Surrogate-model predictions

Task: estimate the ML-r2SCAN+rVV10 result for RuAl(110) [Pm-3m] on CaO2(001) [I4/mmm] (remark: this method failed a lab check: work of separation).
Answer: separation work 5.63 J/m2

Task: estimate the ML-r2SCAN+rVV10 result for Co2FeSi(100) [Fm-3m] on WC(11-20) [P-6m2].
Answer: separation work 4.96 J/m2

Q: What does ML-r2SCAN+rVV10 give for Cr5B3(101) [I4/mcm] on K(110) [Im-3m]?
A: The separation work is 1.35 J/m2.

Task: estimate the ML-r2SCAN+rVV10 result for Zr5Si3(10-10) [P63/mcm] on MgSe(100) [Fm-3m] (remark: this method failed a lab check: work of separation).
Answer: separation work 1.79 J/m2